According to ML-r2SCAN+D4, orthorhombic Ti₆InTe₄S₄ (space group Aem2) has a bulk modulus K of 52 GPa.
At the ML-r2SCAN meta-GGA level, the (001) surface of Cs2GeAs3 (space group P-4m2) shows a surface formation energy of 0.14 J/m^2.
According to ML-r2SCAN meta-GGA, a-SiO₂ covered by largely disordered Os₃Ba (remark: a learned potential made the glass; this method failed a lab check) has an effective workfunction Φ_eff of 2.90 eV.
At the ML model of the study of a defect (r2SCAN+rVV10, against HSE06's band edges) level, the point defect Hᵢ in tetragonal BeSiAs₂ (space group I4̄2d) (remark: further charges may be stable) shows a mid-gap defect formation energy in the most favourable chemical-potential limit of 2.15 eV.
According to ML-r2SCAN meta-GGA, a-SiO₂ covered by NiY (remark: a learned potential made the glass) has a work of adhesion Wad for rigid separation of 2.24 J/m^2.
At the ML-r2SCAN meta-GGA level, triclinic La₂Y₃Mg₃Al₂ (space group P1) shows a plasma frequency of 1.81 eV.
At the ML-r2SCAN meta-GGA level, orthorhombic TmScS₃ (space group Pnma) (at 300 K) shows a phonon thermal conductivity of the isotopically pure crystal of 1.88 W/m·K.
At the ML-r2SCAN+rVV10 level, a-SiCNH (atomic ratio Si:C:N:H = 55:20:15:10, 1.949 g/cc) (remark: a learned potential made the glass) shows an E_form of 0.01 eV/atom.
According to ML-r2SCAN meta-GGA, cubic La₃Zr₂Cu₁₃O₂₁ (space group Fm3̄m) has a shear modulus μ of 54 GPa.
At the ML-HSE06 hybrid DFT level, Bi16LuSb15Te47I (space group Cm) shows an estimated band gap of 0.00 eV.
According to ML-r2SCAN meta-GGA, a-Si₀.₅₉Y₀.₂₆Al₀.₁₅O₁.₇₉ (remark: a learned potential made the glass) has an estimated Eg (with band tails) of 4.69 eV.
At the ML-r2SCAN+rVV10 level, a-Zr₀.₇₁Bi₀.₁₉Ti₀.₁O₁.₉₁ (remark: a learned potential made the glass) shows an E-modulus of 115 GPa.
At the ML-r2SCAN meta-GGA level, a rhombohedral Zr₃Cr₂Mn₇(0001) slab (space group R3̄m) shows a work function φ of 3.26 eV.
According to ML-r2SCAN meta-GGA, B4SbAs2 (space group P-62m) (remark: without LO-TO splitting) has a highest optical phonon frequency at Γ of 897 cm⁻¹.
According to ML-r2SCAN meta-GGA, orthorhombic ScYZn₂ (space group Pmmn) has a bulk modulus K of 71 GPa.
According to ML-r2SCAN meta-GGA, orthorhombic Sc₅Si₆ (space group Cmmm) has a plasma frequency of 3.33 eV.
At the ML-rev-vdW-DF2 level, tetragonal rubidium fluoride (space group P4/nmm) shows an E_form of -2.74 eV/atom.
According to ML-r2SCAN meta-GGA, Sr in Pt at 450 K has a Gibbs free energy of grain boundary segregation of -1.55 eV.
At the ML-r2SCAN+rVV10 level, trigonal ZnSb₂ (space group P3̄m1) shows a shear modulus μ of 23.2 GPa.
According to ML-r2SCAN meta-GGA, a tetragonal Al₂AsP(110) slab (space group P4̄m2) has an ionization potential (IP) of 5.79 eV.
According to ML-r2SCAN meta-GGA, Ca2GeB2O7 (space group P-421m) has a hole effective mass mh* of 7.7 m0.
At the ML-r2SCAN+rVV10 level, Sc4AuCl5 (space group C2/m) shows a bulk modulus K of 33.1 GPa.
According to ML-r2SCAN and r2SCAN+rVV10, Ag2HgTiS4 (space group Pmn21) has an optical permittivity ε_opt of 7.96.
According to ML-RPBE, the (011) surface of Cr2O3 (space group Immm) has an Ead of O using RPBE of 0.89 eV.
According to ML-r2SCAN+rVV10, an orthorhombic Sc₃AlO₆(110) slab (space group Cmc2₁) has a surface formation energy of 1.40 J/m^2.
At the ML-r2SCAN meta-GGA level, the (02-21) surface of Ni2CuGe4 (space group R-3m) shows a work function φ of 4.63 eV.
According to ML-r2SCAN meta-GGA, Ge and Mg on each other's sites in BaGe3Mg3 (space group Pmmn) (charge: 0) has a formation energy of a close antisite pair of 1.70 eV.
At the ML-r2SCAN+rVV10 level, Fm3̄m Ag(110)/R3̄ ZnGeO₃(0001) (remark: this method failed a lab check) shows a work of separation of 1.10 J/m^2.
At the ML-HSE06 with spin-orbit coupling where it matters, over all directions level, orthorhombic Ra₂Ta₂O₇ (space group Cmcm) shows an average electron effective mass of 0.89 m0.
At the ML-DD-r2SCANH with spin-orbit coupling level, triclinic Mg₄SnGe₃O₁₂ (space group P1) shows an estimated band gap of 6.35 eV.
At the ML-r2SCAN+rVV10 level, monoclinic Rb₃Pb₂PaSe₆ (space group C2/m) shows an estimated band gap of 1.63 eV.
At the ML-HSE06 hybrid DFT level, trigonal Sr₃OsC₃ (space group P3m1) shows an estimated band gap of 0.16 eV.